Machine-learning estimates, not calculations

zinc-blende GaAs, Se_As-Co_i complex / estimated HSE06 (remark: shallow levels aren't counted) / +2/0 level relative to the VBM 1.21 eV